ML-r2SCAN+rVV10 with HSE06 band edges predicts that a vacant Ge site in Hg4GeS6 in Cc (Δμ at the growth limit of lowest defect ΔHf) (remark: further charges may be stable) has a formation energy with Fermi level in mid gap of 0.9 eV.
ML-r2SCAN+rVV10 predicts that monolayer arsenene on Au(100) has a unrelaxed work of separation of 1.0 J/m².
ML-DFT-r2SCAN gives glassy Ge0.67Mg0.33O1.67 (remark: a learned potential made the glass) a formation energy of -2.3 eV/atom.
ML-DFT-r2SCAN predicts that Mg2CrPd5 in Pbam has an energy of formation of -0.5 eV/atom.
ML-r2SCAN+rVV10 predicts that glassy Hf0.42Si0.32Al0.26O1.87 (remark: a learned potential made the glass) has a density of 5.6 g/cm³.
ML-r2SCAN with HSE06 band edges predicts that Cu vacancy in CuTaO3 in C2/m (in the growth that favours it most) (remark: further charges may be stable) has a formation energy with Fermi level in mid gap of 0.1 eV.
ML-DFT-r2SCAN predicts that the (010) face of V6C5 in C2/m has a work function of 3.9 eV.
ML-DFT-r2SCAN predicts that the (100) face of Sc6Co16Si7 in Fm-3m has a surface energy of 2.3 J/m2.
ML-r2SCAN+rVV10 predicts that bilayer ZrTe5 (remark: this method failed a lab check) has a work of separation of 0.27 J/m².
ML-r2SCAN+rVV10 with HSE06 band edges gives the TiSe2–1L-MoSi2N4 interface (remark: this method failed a lab check) an electron barrier of 1.8 eV.
an ML model of a learned potential predicts that glassy As22Ge9Se28Te41 has a density of 4.9 g/cm³.
ML-DFT-r2SCAN gives a neutral vacant Mg site in RaMgF4 in Cmcm (Mg-rich chemical potentials) a defect formation energy of 13.1 eV.
ML-PBE0 predicts that KLuHgF6 in Pnma has a predicted band gap of 5.7 eV.
ML-DFT-r2SCAN gives Y2PtSe4 in C2/m an electronic permittivity by r2SCAN of 9.
ML-DFT-r2SCAN gives Pt2TiO6 in P42/mnm a bulk modulus of 257 GPa.
an ML model of the study of a defect (r2SCAN, against HSE06's band edges) predicts that interstitial Na in ScPO4 in I41/amd (remark: further charges may be stable) has a defect's formation energy in mid-gap, under the growth that favours it of 2.3 eV.